Compound	Space group	Case	Theory	Total energy change on exchanging the positions of two nearby atoms [eV]
Co₁₇Zn₂	R3̄m, #166	pair of Co_Zn and Zn_Co antisite defects, charge: 0	ML-r²SCAN	-0.11
zincblende beryllia	-	pair of Be_O and O_Be antisite defects, charge: 0	ML-r²SCAN	13.26
AlInO3	Pna21	Al and In on each other's sites, charge: 0	ML-r²SCAN	1.22
VP₄O₁₂	P2₁, #4	V–P exchange defect, charge: 0	ML-r²SCAN	1.11
ZrPt₉Al₂	I4, #79	pair of Zr_Pt and Pt_Zr antisite defects, charge: 0	ML-r²SCAN	1.74
SnSi₃	P4̄m2, #115	pair of Sn_Si and Si_Sn antisite defects, charge: 0	ML-r²SCAN	-0.05
La₄CsN₅	Immm, #71	pair of Cs_La and La_Cs antisite defects, charge: 0	ML-r²SCAN	1.75
La₂ZnIrO₆	Ama2, #40	pair of Ir_Zn and Zn_Ir antisite defects, charge: 0	ML-r²SCAN	0.76
Ni₇PtTi₈	P1̄, #2	pair of Ni_Pt and Pt_Ni antisite defects, charge: 0	ML-r²SCAN	-0.15
WReB4	Pmm2	W and B on each other's sites, charge: 0	ML-r²SCAN	6.31
Hf₃Ni₂Rh	Cmmm, #65	pair of Rh_Hf and Hf_Rh antisite defects, charge: 0	ML-r²SCAN	1.46
Y₄C₃Pb	R3̄m, #166	pair of C_Pb and Pb_C antisite defects, charge: 0	ML-r²SCAN	2.78
zinc orthostannate	Imma, #74	pair of Sn_Zn and Zn_Sn antisite defects, charge: 0	ML-r²SCAN	0.47
CrNb₃Ga₂C₂	P3m1, #156	pair of Nb_Cr and Cr_Nb antisite defects, charge: 0	ML-r²SCAN	0.38
ZnBe7O8	P-42m	Be and Zn on each other's sites, charge: 0	ML-r²SCAN	-0.36
Nb₆C	P3̄m1, #164	pair of Nb_C and C_Nb antisite defects, charge: 0	ML-r²SCAN	4.76
GeZr₃O₈	P1̄, #2	pair of Ge_Zr and Zr_Ge antisite defects, charge: 0	ML-r²SCAN	1.44
Ti3TlN	Pm-3m	Tl and Ti on each other's sites, charge: 0	ML-r²SCAN	3.44
SnAg₂	P6/mmm, #191	pair of Ag_Sn and Sn_Ag antisite defects, charge: 0	ML-r²SCAN	0.52
Pa₅Ir₂O₁₂	C2/m, #12	pair of Pa_Ir and Ir_Pa antisite defects, charge: 0	ML-r²SCAN	2.46
Ca₃Ga₂Si₃O₁₂ garnet	-	pair of Ga_Si and Si_Ga antisite defects, charge: 0	ML-r²SCAN	1.54
Hf₂Co₃IrIn₂	Pn3̄m, #224	pair of Ir_Hf and Hf_Ir antisite defects, charge: 0	ML-r²SCAN	3.21
SrIrO₃	Cmcm, #63	pair of Sr_Ir and Ir_Sr antisite defects, charge: 0	ML-r²SCAN	5.31
YIr₅Ga₂	I4/mmm, #139	pair of Ga_Ir and Ir_Ga antisite defects, charge: 0	ML-r²SCAN	1.10
KZr3P2S2	R-3m	K and P on each other's sites, charge: 0	ML-r2SCAN+rVV10	5.51
Ce₃Ni₅Al₁₉	Cmcm, #63	pair of Ni_Al and Al_Ni antisite defects, charge: 0	ML-r²SCAN	1.17
CrB31N32	Imm2	Cr and N on each other's sites, charge: 0	ML-r²SCAN	8.32
Zr₆Ti₃Ni₃PtS	R3̄, #148	pair of Ni_Ti and Ti_Ni antisite defects, charge: 0	ML-r²SCAN	1.17
CaCo₃	R3̄m, #166	pair of Ca_Co and Co_Ca antisite defects, charge: 0	ML-r²SCAN	2.13
SrCaGe	Pnma, #62	pair of Ca_Sr and Sr_Ca antisite defects, charge: 0	ML-r²SCAN	0.38
YCaTe	P4/nmm, #129	pair of Ca_Te and Te_Ca antisite defects, charge: 0	ML-r²SCAN	3.00
CaHf₄CN₄	R3̄m, #166	pair of C_Ca and Ca_C antisite defects, charge: 0	ML-r²SCAN	10.16